Approximate values from a learned model

[ML-r2SCAN] Mn₂Ni₆Zn [C2/m, monoclinic]: formation energy = -0.1 eV/atom